Neural-network predictions for possibly hypothetical materials (not calculations).

HoP<sub>5</sub> (holmium pentaphosphide) [P2<sub>1</sub>/m], (110) surface plane, from the bulk band edges / ML-r2SCAN meta-GGA (remark: 4f levels left out) / valence band maximum below the vacuum level: 5.35 eV